Approximate values: calculated results with some random noise added.

The approximate DFT-r2SCAN result for the binding energy (positive if they attract) (S_Si(+1) + N_i(0) → S_Si–N_i(+1)) of the S$_{\mathrm{Si}}$–N$_{\mathrm{i}}$ center in diamond cubic Si (Fd-3m, No. 227) is about 1.9 eV.
At the approximate DFT-r2SCAN level, the unrelaxed work of separation for crystalline ReRu/HfO$_{2}$, with 4.5 interfacial O atoms per nm² (remark: a learned potential made the glass) is 1.7 J/m².
The segregation energy (from the interior of Si0.5Ge0.5) that approximate DFT-r2SCAN assigns to substitutional S on Ge or Si sites at the Si$_{0.5}$Ge$_{0.5}$/Ge(001) interface (incorporated dose: 1.55x10^14 at/cm2) (remark: the alloy is an ordered stand-in) is 0.1 eV.
For P replacing Ge or Si at the interface between Ge and the Si(001) substrate (incorporated dose: 1.69x10^14 at/cm2), the energy relative to the main interface site (in place of Si, in the interior of Si) at the approximate DFT-HSE06 level of theory is about 0.0 eV.
